Estimates for ideal, clean interfaces

P63/mmc PtSn(10-10) on P63/mmc Hf2S(10-12)
functional: estimated r2SCAN+rVV10
work of interfacial separation: 2.82 J/m^2

face-centered cubic Al(110)/orthorhombic PtGe(001) stack
functional: estimated r2SCAN+rVV10
work of interfacial separation: 2.21 J/m^2

fcc Cu(110)/P-Ti3AlC(100) stack
functional: estimated r2SCAN+rVV10
work of interfacial separation: 3.23 J/m^2

Pnma CaTiO3(010) on Pnma MoO3(100)
functional: estimated r2SCAN+rVV10
work of interfacial separation: 0.74 J/m^2

tetragonal InGaAs2(100) [zincblende (110)]/trigonal BaZnO2(01-12) stack
functional: estimated r2SCAN+rVV10
work of interfacial separation: 1.06 J/m^2

P-3m1 BaMg2P2(0001) on R-3m Bi2Te2Se(0001)
functional: estimated r2SCAN+rVV10
work of interfacial separation: 0.55 J/m^2

tetragonal TaO2(100)/orthorhombic ScGe(010) stack
functional: estimated r2SCAN+rVV10
work of interfacial separation: 1.48 J/m^2

Pm-3m PrCd(111) on I4/mmm TiAl3(001)
functional: estimated r2SCAN+rVV10
work of interfacial separation: 2.31 J/m^2

orthorhombic Na2PtO2(011)/orthorhombic AlGaN2(100) [wurtzite (11-20)] stack
functional: estimated r2SCAN+rVV10
work of interfacial separation: 0.74 J/m^2

orthorhombic Ca3GeO(110)/cubic C(111) stack
functional: estimated r2SCAN+rVV10
work of interfacial separation: 2.66 J/m^2

P63/mmc Mg(10-10) on Pnma ZrPtGe(001)
functional: estimated r2SCAN+rVV10
work of interfacial separation: 2.76 J/m^2

β-Co(110)/monoclinic Gd3BiO3(100) stack
functional: estimated r2SCAN+rVV10
remark: this method failed a lab check: work of separation
work of interfacial separation: 2.43 J/m^2

Pb(111)/W2C(101) (ζ-Fe2N structure) interface
functional: estimated r2SCAN+rVV10
remark: this method has passed no lab check, and failed one on pairs that react
work of separation (WoS): 2.18 J/m^2

P-31c Ti3O(10-10) on Pm-3m PrHg(100)
functional: estimated r2SCAN+rVV10
work of interfacial separation: 2.5 J/m^2

orthorhombic GdScO3(100)/cubic CuBr(110) stack
functional: estimated r2SCAN+rVV10
work of interfacial separation: 0.98 J/m^2

cubic LiZn(100)/cubic TiN(100) stack
functional: estimated r2SCAN+rVV10
work of interfacial separation: 2.03 J/m^2

monoclinic Ni3Sn4(20-1)/face-centered cubic Pt(111) stack
functional: estimated r2SCAN+rVV10
work of interfacial separation: 3.32 J/m^2

hexagonal Hf(10-11)/cubic YMg(110) stack
functional: estimated r2SCAN+rVV10
work of interfacial separation: 2.62 J/m^2

hexagonal Hf(10-11)/orthorhombic Ca2SnO4(010) stack
functional: estimated r2SCAN+rVV10
remark: this method failed a lab check: work of separation
work of interfacial separation: 5.21 J/m^2

Pm-3m YPd3(100) on F-43m LiZnP(110)
functional: estimated r2SCAN+rVV10
remark: this method failed a lab check: work of separation
work of interfacial separation: 2.24 J/m^2

cubic PtSn2(111)/monoclinic Ga2Se3(010) stack
functional: estimated r2SCAN+rVV10
remark: this method failed a lab check: work of separation
work of interfacial separation: 0.64 J/m^2

tetragonal Pt2Si(101)/trigonal Ta2C(0001) stack
functional: estimated r2SCAN+rVV10
work of interfacial separation: 4.17 J/m^2

Sn(100)/PbF2(111) (fluorite structure) interface
functional: estimated r2SCAN+rVV10
remark: this method failed a lab check: a work of adhesion's change between two substrates
work of separation (WoS): 0.44 J/m^2

monoclinic TaAs2(20-1)/tetragonal MoO2(001) stack
functional: estimated r2SCAN+rVV10
work of interfacial separation: 1.68 J/m^2